1. In0.125Al0.875P/MgSe on GaP(001): ML-HSE06 with spin–orbit coupling (remark: this method failed a lab check) conduction-band offset (second layer minus the first layer) 0.2 eV
2. yttrium rhodium silicide Y$_2$RhSi (No. 11): ML-r²SCAN, quasi-harmonic to first order direction-averaged linear expansion coefficient α$_L$(300 K) computed with the r2SCAN functional 10 10⁻⁶/K